ML-r²SCAN with HSE06 band edges predicts that a cobalt monovacancy in corundum-type cobaltic oxide (in the growth regime where the defect forms most readily) (remark: further charges may be stable) has a defect formation energy E^f for a mid-gap Fermi level of 3.9 eV.

ML-r2SCAN meta-GGA predicts that F1 Li6 O6 Rb1 Y2 (Pnma) has an electron band mass of 0.8 m0.

ML-r2SCAN meta-GGA predicts that the (10-17) Al4 Au9 Co2 Pd13 Ti6 surface (R32) has a meta-GGA (r2SCAN) adsorption energy for *H of -0.5 eV.

ML-r²SCAN+rVV10 with HSE06 band edges predicts that rhombohedral Sb2Te2Se (0001) on cubic Si (100) has a valence band offset of the film with respect to the substrate of 0.3 eV.